formula, symmetry, system, functional, remark, result
P42/mnm TaO2(100) on Pnma Ca2Ge(100), -, -, ML-r²SCAN+rVV10 with HSE06 band edges, this method failed a lab check, barrier height Φ_Bn 0.75 eV
AgCl₃Li₂, Immm, -, ML-r2SCAN, -, conduction-band effective mass 0.45 m₀
4H-SiC/a-Ti₀.₆Ta₀.₄O₂.₂ interface, -, -, ML-r²SCAN with hybrid band edges, a learned potential made the glass; this method failed a lab check, CBO (Ti₀.₆Ta₀.₄O₂.₂ relative to 4H-SiC) -0.11 eV
amorphous Zr57S43 oxide, -, -, ML-r²SCAN with HSE06's shift, a learned potential made the glass; this method failed a lab check, predicted band gap energy by the Tauc method 5.25 eV
MgSc2HfTe6, Fdd2, -, ML-r²SCAN and r²SCAN+rVV10, -, high-frequency relative permittivity 11.2
NbRu₂, Cmmm, -, ML-r2SCAN, -, plasma frequency 5.46 eV
interface of ZnSTe (37.5% Te) with Al₀.₃₁₂₅Ga₀.₆₈₇₅As₀.₇₅Sb₀.₂₅ on a (001) Si substrate, -, -, ML-HSE06 + SOC, this method failed a lab check, E_c(Al₀.₃₁₂₅Ga₀.₆₈₇₅As₀.₇₅Sb₀.₂₅) - E_c(ZnS₀.₆₂₅Te₀.₃₇₅) 0.06 eV
ZnTeO₃(H₂O) homobilayer, -, -, ML-r²SCAN+rVV10, this method failed a lab check, work of separation 0.382 J m⁻²
YCuCd2, Cmcm, -, ML-r²SCAN+rVV10, -, heat of formation -0.29 eV atom⁻¹
bilayer CrGeTe3, -, -, ML-r²SCAN+rVV10, this method failed a lab check, work of separation 0.286 J m⁻²
Al2Rh3In, P-3m1, (10-14) surface, ML-r2SCAN, -, WF 4.72 eV
BaMgMo₆S₈(0 1 0) surface, Cc, -, ML-r²SCAN+rVV10, -, E_surf 0.75 J m⁻²
BaGaLiN₂NaO₂Tl, P2/m, -, ML-r2SCAN, -, predicted energy gap 1.02 eV
amorphous Si56B28Al11Ti5 oxide, -, -, ML-r²SCAN+rVV10, a learned potential made the glass, tensile modulus 54 GPa
BaCu₂SiTe₄, Pc, -, ML-DD-RSH-CAM with spin-orbit coupling, -, predicted energy gap 1.53 eV
"I4/mcm KN3(112) on F-43m GaAs(111)B, fit 2", -, -, ML-r²SCAN+rVV10 with HSE06 band edges, -, E_v(KN₃) - E_v(GaAs) -2.38 eV
AlCuNa(0001) surface, P6₃/mmc, -, ML-r2SCAN, -, WF 2.14 eV
Ge₃Ni₁₀O₂₀Sn₂, Cc, -, ML-HSE06, -, predicted energy gap 3.13 eV
a-In₀.₅₁Ge₀.₃₃Mg₀.₁₆O₁.₅₈₅, -, -, ML-r²SCAN+rVV10, a learned potential made the glass, tensile modulus 100 GPa
HfTi2Ni4Sb4, I-42m, N on Sb's site, ML-HSE06, further charges may be stable, (-1/0) thermodynamic transition level above the valence band edge 0.53 eV
Rb3BaPPdO3F7, P21/m, -, ML-r2SCAN, -, conduction-band effective mass 16.0 m₀
Ni₄Pt₁₅Sr, R3c, -, ML-r2SCAN, -, predicted energy gap 0.00 eV
hafnium (Hf), P6/mmm, Ti in dilute solid solution, ML-r2SCAN, -, enthalpy of dissolution of the solute from its elemental form 0.21 eV
CuGe₂La, P-3m1, "Cu–Ge antisite pair, charge: 0", ML-r2SCAN, -, swap energy ΔE_swap for two nearby atoms 1.05 eV
N₄Na₂NbTa, P2/m, "vacancy-mediated nitrogen self-diffusion, ion charge: -3, path: the easiest", ML-HSE06 on a learned potential's paths, -, migration energy 1.42 eV
Sc2TaN2Bi, P-3m1, (01-12) surface, ML-r2SCAN, -, WF 3.23 eV
O₆PtSbY, P312, -, "ML-r²SCAN, quasi-harmonic to first order", -, mean linear thermal expansion coefficient at 300 K from r2SCAN 4.0 ppm/K
Mo₅N₁₉Ti₁₅, P4/m, -, ML-r2SCAN, -, B_0 303 GPa
Gd3Si3W7O25, C2, -, ML-r2SCAN, without LO-TO splitting, maximum zone-center phonon frequency (no LO-TO splitting) 994 cm^-1
Li2MgZnF6, R-3, -, ML-r2SCAN, -, conduction-band effective mass 0.63 m₀
MgSe₅Si₂(1 1 0) surface, I-42d, from the bulk band edges, ML-HSE06, -, IP 6.88 eV
interface of β-Al₀.₅In₀.₅GaO₃ with β-AlIn₀.₅Ga₀.₅O₃ on a (−201) β-Al₁.₅Ga₀.₅O₃ substrate, -, -, an ML model of a dielectric-dependent hybrid + SOC, this method failed a lab check, E_c(β-AlIn₀.₅Ga₀.₅O₃) - E_c(β-Al₀.₅In₀.₅GaO₃) 0.19 eV